spinel MnS4Sc2 / ML-r2SCAN shifted to the HSE06 gap / η_max of an ideal 0.5 μm thick solar cell (direct transitions only): 6.3 %
Au4CaMg3MoPd2 (P4/mmm) / ML-r2SCAN / position of the lowest plasmon resonance: 10.9 eV